hexagonal Ba₂Sr₄In₂Ga₄Se₁₅ (space group No. 194); ML-DFT-r2SCAN; bulk modulus: 38.8 GPa
hexagonal MgNb₁₂PbN₄C₆ (space group No. 174); ML-DFT-r2SCAN; bulk modulus: 232 GPa
Ca2Mn2As2N (space group I4/mmm); ML-DFT-r2SCAN; bulk modulus: 74 GPa
monoclinic MnInAlAs₂Te (space group No. 8); ML-r²SCAN+rVV10; bulk modulus: 56 GPa
Ca3Co3Si3B4Pt4 (space group P-1); ML-DFT-r2SCAN; bulk modulus: 152 GPa
orthorhombic La₂RuC₄ (space group No. 72); ML-DFT-PBEsol; bulk modulus: 135 GPa
cubic ErNiSb (space group No. 216); ML-r²SCAN+rVV10; bulk modulus: 107 GPa
monoclinic Nd₂MgMn₃Nb₁₂ (space group No. 4); ML-DFT-r2SCAN; bulk modulus: 109 GPa